Estimates, from a fitted model

For each compound: ML-estimated band gap [eV]; ML-estimated coefficient of linear thermal expansion [10⁻⁶/K]; ML-estimated melting point [K]; ML-estimated formation enthalpy [eV per atom]
praseodymium gallium selenide (PrGaSe3): 1.70 12.5 1300 -1.50
Cu2MgSi0.9Ge0.1Se4: 2.30 9.6 1200 -0.66
Al4PdS8: 2.24 10.9 1300 -1.15
CuHgTeCl: 1.86 16.4 780 -0.43
GdIO: 4.51 16.5 1800 -2.96
GaGe0.7Sb0.3: 0.56 11.0 630 -0.08
Na2PdP2: 1.15 26.2 960 -0.55
Ho2ClCN3: 3.91 9.6 1800 -1.59
potassium lithium nitride (K0.25Li2.75N): 2.08 22.6 1000 -0.40
zirconium barium oxide (Zr0.87Ba0.13O2): 4.95 7.7 2400 -3.75
Pr1.7La0.3TeO6: 3.91 8.0 2000 -2.79
CdSCH4N: 3.64 23.8 530 -0.21
Ba3Co2(PO4)4: 3.20 12.2 1400 -2.72
KH2(BrO3)3: 5.19 49.4 470 -0.44
InHg4As4.06Br1.94: 1.43 19.9 730 -0.25
samarium gallium selenide (SmGaSe3): 1.83 11.7 1300 -1.47
In2Se2.57Te0.43 (No. 169): 1.63 10.2 1100 -0.61
K3Y0.99Sm0.01As2O8: 5.38 20.0 1500 -2.35
Rb2Ag2GeTe4: 1.18 27.3 910 -0.54
Nd2ClCO3 (No. 65): 3.82 12.8 1600 -2.90
Na2Ga2GeO6 (No. 43): 4.49 10.6 1400 -2.13
Ta2SI2O11: 3.48 11.8 1100 -1.81
Ca2SnS2.56Se1.44: 2.13 11.5 1300 -1.55
Ca3N3Cl2: 3.04 19.4 1200 -1.61